Machine-learning estimates, not calculations

estimated r2SCAN+rVV10 predicts that CaO(100) [Fm-3m] covered by AgGaSe2(110) [I-42d] has a work of separation of 0.53 J m⁻².

estimated r2SCAN+rVV10 gives AgGaTe2(110) [I-42d] covered by Au(100) [Fm-3m] (remark: this method failed a lab check: work of separation) a work of separation of 1.26 J m⁻².